These calculated values have been blurred a little, so none is exact

rhombohedral LaAlO₃, Sr(La)–V(Al) center / approximate DFT-HSE06 (remark: the host may rearrange around Sr_La–v_Al(0)) / (0/-4) CTL above the VBM 1.62 eV
4H-SiC, O(C) / approximate DFT-HSE06 / (+1/0) CTL above the VBM 2.83 eV
α-Al2O3 [R-3c], N on O's site next to Si on Al's site / approximate DFT-HSE06 / (+3/+2) CTL above the VBM 0.6 eV
Ge, S(Ge)–Oᵢ center / approximate DFT-HSE06 (remark: at or just beyond a band edge in HSE06) / (0/-1) CTL above the VBM 0.94 eV
polar orthorhombic HfO₂ [Pca2₁], N(O)–Ti(Hf) center / approximate DFT-HSE06 / (-1/-2) CTL above the VBM 4.12 eV
cubic BN, Be(B)–V(B) center / approximate DFT-HSE06 (remark: Be_B–v_B can rearrange into a lower defect) / (-1/-2) CTL above the VBM 3.18 eV
beta-Ga₂O₃, Hf(Ga)–N(O) center / approximate DFT-HSE06 / (+2/+1) CTL above the VBM 1.24 eV
zircon-type ZrSiO₄, V(O) / approximate DFT-HSE06 / (0/-1) CTL above the VBM 5.37 eV
HfZrO₄ [Pc], W(Hf)–Y(Zr) center, chemically ordered alloy / approximate DFT-HSE06 / (-1/-2) CTL above the VBM 4.79 eV
InGaZnO₄ [P2/m], Li(Zn)–Zn(Ga) center, chemically ordered alloy / approximate DFT-HSE06 / (-1/-2) CTL above the VBM 1.59 eV
AlN, Ge(Al)–V(N) center / approximate DFT-HSE06 / (+2/+1) CTL above the VBM 2.92 eV
Si, Cuᵢ / approximate DFT-HSE06 / (+1/0) CTL above the VBM 0.53 eV
beta-Si₃N₄ [P6₃/m], Si(N) / approximate DFT-HSE06 / (+1/-1) CTL above the VBM 3.04 eV
C [Fd-3m], B(C)–O(C) center / approximate DFT-HSE06 / (0/-1) CTL above the VBM 3.16 eV
bixbyite In2O3 [Ia-3], Zr on In's site next to a vacancy of In / approximate DFT-HSE06 (remark: the host may rearrange around Zr_In–v_In(+1)) / (+1/-2) CTL above the VBM 1.33 eV
rutile TiO2 [P42/mnm], F on O's site next to a vacancy of O / approximate DFT-HSE06 (remark: sensitive to the host's soft mode; F_O–v_O(+3) may not be converged) / (+3/+1) CTL above the VBM 3.04 eV